Surrogate-model predictions for real and hypothetical materials

[ML-r2SCAN with HSE06 band edges] BaHfN₂ [P4/nmm], Hf-site Pm, at the chemical potential limit most favorable to the defect (remark: further charges may be stable): formation energy with the Fermi level at midgap = 1.19 eV
[ML-r2SCAN+rVV10] indium oxychloride [P2₁/c], (101) slab: surface formation energy = 0.52 J m-2
[ML-r2SCAN] Fe₃Pd₄Al₈ [I4/mmm]: bulk modulus B = 147 GPa
[ML-HSE06 with spin–orbit coupling] In₀.₆₈₇₅Ga₀.₃₁₂₅As₀.₆₂₅Sb₀.₃₇₅–AlSb heterointerface on a (001) GaSb substrate (remark: this method failed a lab check): conduction band offset Ec(AlSb) − Ec(In₀.₆₈₇₅Ga₀.₃₁₂₅As₀.₆₂₅Sb₀.₃₇₅) = 1.18 eV
[ML-r2SCAN] a-HfSiO₄/Cd₃Pd interface (remark: a learned potential made the glass): work of separation with slabs frozen at the interface geometry = 0.39 J m-2
[ML-r2SCAN] Ba₈Ca₄Br₁₄O₄₇ [C2], (001) slab: surface formation energy = 0.32 J m-2
[ML-r2SCAN] Sn₃(AsO₄)₂ [P2₁/c]: low-frequency dielectric constant = 10.7
[ML-r2SCAN+rVV10] Co2NbAl [Fm-3m], (211) surface: E_vac − EF = 4.06 eV